Calculated results with some random noise added

approximate r2SCAN run on LaAlO3, Ga on interstitial sites with charge +1, rhombohedral finished: hopping barrier for long-range diffusion (in all three dimensions) = 0.81 eV